Estimates for ideal, clean interfaces

ML-predicted r²SCAN+rVV10 predicts that Pt(111)/TiIr<sub>3</sub>(111) has a work of separation W<sub>sep</sub> of 5.18 J m⁻².
ML-predicted r²SCAN+rVV10 gives TmAu(111)/TaN(10-10) (P-62m) a work of separation W<sub>sep</sub> of 3.59 J m⁻².
ML-predicted r²SCAN+rVV10 predicts that P63/mmc Ti(10-10) on F-43m InAs(100) (remark: this method failed a lab check: work of separation) has a work of separation W<sub>sep</sub> of 3.06 J m⁻².
ML-predicted r²SCAN+rVV10 predicts that Sr(111)/N-terminated TaN(0001) (tungsten carbide type) (remark: this method has passed no lab check, and failed one on pairs that react) has a work of separation W<sub>sep</sub> of 3.58 J m⁻².
ML-predicted r²SCAN+rVV10 gives Ti<sub>6</sub>O(0001)/Pd<sub>13</sub>Te<sub>3</sub>(111) a work of separation W<sub>sep</sub> of 4.53 J m⁻².
ML-predicted r²SCAN+rVV10 gives I4/mmm Gd2BiO2(103) on R-3m AgScO2(01-12) (remark: this method failed a lab check: work of separation) a work of separation W<sub>sep</sub> of 1.15 J m⁻².
ML-predicted r²SCAN+rVV10 predicts that YSb(100)/Ca<sub>2</sub>Pt<sub>3</sub>O<sub>8</sub>(0001) (remark: this method failed a lab check: work of separation) has a work of separation W<sub>sep</sub> of 1.3 J m⁻².
ML-predicted r²SCAN+rVV10 predicts that C2/c BiVO4(010) on Pm-3m Sr3BiN(100) has a work of separation W<sub>sep</sub> of 1.59 J m⁻².
ML-predicted r²SCAN+rVV10 predicts that SrSn(010)/GeF<sub>2</sub>(101) (remark: this method failed a lab check: work of separation) has a work of separation W<sub>sep</sub> of 0.9 J m⁻².
ML-predicted r²SCAN+rVV10 gives Ni<sub>3</sub>S<sub>2</sub>(01-12)/BiTi<sub>8</sub>O<sub>7</sub>(010) a work of separation W<sub>sep</sub> of 2 J m⁻².
ML-predicted r²SCAN+rVV10 gives Nb<sub>5</sub>Si<sub>3</sub>(110)/Ti<sub>3</sub>AlN(110) a work of separation W<sub>sep</sub> of 3.98 J m⁻².
ML-predicted r²SCAN+rVV10 predicts that Ta<sub>3</sub>AlC<sub>2</sub>(0001)/PbO(100) (remark: this method failed a lab check: work of separation) has a work of separation W<sub>sep</sub> of 1.14 J m⁻².
ML-predicted r²SCAN+rVV10 gives R-3m As(0001) on Pm-3m TlBr(100) (remark: this method failed a lab check: work of separation) a work of separation W<sub>sep</sub> of 0.22 J m⁻².
ML-predicted r²SCAN+rVV10 gives Ti<sub>2</sub>AlN(0001)/VB<sub>2</sub>(10-11) a work of separation W<sub>sep</sub> of 4.9 J m⁻².
ML-predicted r²SCAN+rVV10 gives P4132 Nb3Al2C(100) on I41md NbAs(001) a work of separation W<sub>sep</sub> of 4.54 J m⁻².
ML-predicted r²SCAN+rVV10 gives Sc(0001)/C(110) (diamond type) (remark: this method failed its lab check) a work of separation W<sub>sep</sub> of 5.26 J m⁻².